Machine-learning estimates, not calculations

## cubic PbTe (100)/rhombohedral BaNiF6 (10-10) stack
ML-r²SCAN+rVV10 results
interface separation energy: 0.96 J m⁻²

## trigonal ZrSe2 (0001)/rhombohedral Ba2NF (0001) stack
ML-r²SCAN+rVV10 results
interface separation energy: 0.65 J m⁻²

## hexagonal WC (10-10)/orthorhombic NiSi (001) stack
ML-r²SCAN+rVV10 results
interface separation energy: 3.52 J m⁻²

## cubic TmMg (110)/HfO2 (010) [Pbca] stack
ML-r²SCAN+rVV10 results
remark: this method failed a lab check: work of separation
interface separation energy: 2.28 J m⁻²

## tetragonal Zr3Te (100)/SiO2 (001) [I-42d] stack
ML-r²SCAN+rVV10 results
remark: this method failed a lab check: work of separation
interface separation energy: 2.26 J m⁻²

## Cmcm Zr3AlN(001) on Fd-3m C(111)
ML-r²SCAN+rVV10 results
remark: this method failed a lab check: work of separation
interface separation energy: 5.24 J m⁻²

## tetragonal LaOCl (001)/tetragonal Ca4As2O (001) stack
ML-r²SCAN+rVV10 results
interface separation energy: 0.27 J m⁻²

## tetragonal Bi2O2Se (101)/monoclinic PbTi3O7 (100) stack
ML-r²SCAN+rVV10 results
interface separation energy: 0.54 J m⁻²

## tetragonal MoB (001)/orthorhombic BaAg2 (011) stack
ML-r²SCAN+rVV10 results
interface separation energy: 1.82 J m⁻²

## R-3m Pt2Te3(0001) on Fddd RuAl2(001)
ML-r²SCAN+rVV10 results
remark: this method failed a lab check: work of separation
interface separation energy: 1.11 J m⁻²

## rhombohedral PtCoO2 (01-12)/cubic Pt (110) stack
ML-r²SCAN+rVV10 results
interface separation energy: 2.66 J m⁻²

## tetragonal Si3Ge (112) [diamond structure (110)]/monoclinic AlNbO4 (20-1) stack
ML-r²SCAN+rVV10 results
interface separation energy: 0.8 J m⁻²

## cubic Ti3AlC (111)/trigonal Pd3P2S8 (0001) stack
ML-r²SCAN+rVV10 results
remark: this method failed a lab check: work of separation
interface separation energy: 1.66 J m⁻²

## P4/mbm V3B2(201) on Pnma SrNbO3(100)
ML-r²SCAN+rVV10 results
interface separation energy: 3 J m⁻²

## monoclinic MoO2 (010)/tetragonal La2Pd2O5 (110) stack
ML-r²SCAN+rVV10 results
remark: this method failed a lab check: work of separation
interface separation energy: 1.52 J m⁻²

## tetragonal In (101)/rhombohedral BaTiF6 (01-12) stack
ML-r²SCAN+rVV10 results
remark: this method failed a lab check: work of separation
interface separation energy: 0.31 J m⁻²

## cubic Al (100)/cubic YP (100) stack
ML-r²SCAN+rVV10 results
interface separation energy: 1.12 J m⁻²

## cubic HfC (100)/tetragonal Ta4N5 (001) stack
ML-r²SCAN+rVV10 results
interface separation energy: 2.57 J m⁻²

## cubic V3Sb (111)/tetragonal ZrSiO4 (100) stack
ML-r²SCAN+rVV10 results
remark: this method failed a lab check: work of separation
interface separation energy: 1.56 J m⁻²

## hexagonal Nb3S4 (10-10)/tetragonal TaTe4 (100) stack
ML-r²SCAN+rVV10 results
interface separation energy: 1.01 J m⁻²

## cubic PtAl (110)/rhombohedral SrCN2 (11-20) stack
ML-r²SCAN+rVV10 results
remark: this method failed a lab check: work of separation
interface separation energy: 1.18 J m⁻²

## cubic Xe (111)/orthorhombic GeS (100) stack
ML-r²SCAN+rVV10 results
interface separation energy: 0.2 J m⁻²

## cubic LuS (100)/orthorhombic NaMgF3 (101) stack
ML-r²SCAN+rVV10 results
remark: this method failed a lab check: work of separation
interface separation energy: 1.22 J m⁻²

## hexagonal Hf5Si3 (0001)/rhombohedral As (0001) stack
ML-r²SCAN+rVV10 results
interface separation energy: 2.88 J m⁻²